According to ML-r2SCAN+rVV10 with HSE06 band edges, monolayer ZrNCl on PdBi2 (remark: this method failed a lab check) has an n-type Schottky barrier of 0.1 eV. According to ML-DFT-HSE06, Pb3HgTh3CN8 (#166) has a predicted electronic band gap of 0.7 eV. According to ML-DFT-r2SCAN, the Ce–C antisite pair in C2H7CeO8S (#2) (charge: 0) has an antisite pair formation energy (nearby sites) of 4.5 eV. At the ML-HSE06 + SOC level, the InxGa1−xP (x = 0.5)–ZnxMg1−xSe (x = 0.8125) heterointerface, coherently strained to (001)-oriented Hg0.625Mg0.375S (remark: this method failed a lab check) shows a conduction band offset (Zn0.8125Mg0.1875Se relative to In0.5Ga0.5P) of 0.1 eV. According to ML-r2SCAN+rVV10, a-Te-Lu-As-Sb (27 at.% Lu, 22 at.% As and 19 at.% Sb, balance Te) (remark: a learned potential made the glass) has a gravimetric density of 7.2 g/cm³. At the ML-r2SCAN+U level, Sr3Co2(SeO3)6 (R-3c) shows a valence-band hole effective mass of 17 m_0. At the ML-r2SCAN with HSE06 band edges level, P on O's site in BaWO4 (P21/c) (remark: further charges may be stable) shows a (0/-1) level relative to the valence band maximum of 3.2 eV. At the ML-DFT-r2SCAN level, Cr4Al15Ba intermetallic (#123) shows a predicted electronic band gap of 0.0 eV. According to ML-DFT-r2SCAN, TmGaPb intermetallic (#189) has a shear modulus G of 25 GPa. According to ML-r2SCAN+rVV10 and HSE06, KMnP (potassium manganese phosphide) (#129) has a static ε_r of 9. At the ML-r2SCAN+rVV10 with HSE06 band edges level, monolayer TiS3 on Al(111) (remark: this method failed a lab check) shows an n-type Schottky barrier of 0.2 eV. At the ML-DFT-HSE06 level, C10H10ClNO3S (P-1) shows a predicted electronic band gap of 4.2 eV. At the ML-DFT-r2SCAN level, Y16FeW7O48 (yttrium iron tungsten oxide) (#1) shows an electron band mass of 17 m_0. At the ML-r2SCAN+rVV10 with HSE06 band edges level, 1L MoTe2 contacted by Al(110) (remark: this method failed a lab check) shows an n-type Schottky barrier of 0.4 eV. At the ML-DFT-r2SCAN level, v_{Se}^0 in Y2In2Se (yttrium indium selenide) (#166) (in the selenium-rich limit) shows a defect formation enthalpy ΔH_f of 4.6 eV. According to ML-DFT-r2SCAN, CaCdTe2 (calcium cadmium telluride) (#122) has a static ε_r of 8. At the ML-r2SCAN+rVV10 level, the (001) facet of La4Pd3Zn intermetallic (#25) shows a vacuum work function of 2.6 eV. According to ML-DFT-r2SCAN, the (013) facet of Er2Ni2Ga intermetallic (#71) has a vacuum work function of 3.5 eV. At the ML-DFT-r2SCAN level, Zn5Ga3 intermetallic (#123) shows a predicted electronic band gap of 0.0 eV. According to ML-HSE06 on a learned potential's paths, v_{Sr} migration in strontium hafnate (SrHfO3) (#161) (ion charge: 2, path: the easiest) has a barrier height for migration of 3.4 eV. According to ML-DFT-r2SCAN, the (001) facet of Sr3GaSb3 (strontium gallium antimonide) (#64) has an ionization potential (IP) of 3.7 eV. According to ML-DFT-HSE06, the (120) surface of La3In3Cu3Se2S9 (Pna21) (from the bulk band edges) has an ionization potential (IP) of 5.6 eV. According to ML-r2SCAN+rVV10, a film of R-3m B(01-12) on P213 RuSi(100) (remark: this method failed a lab check) has an ideal work of separation of 3.8 J m-2. At the ML-DFT-r2SCAN level, Ca2Ag3In (P31m) shows a Drude plasma frequency of 4.0 eV.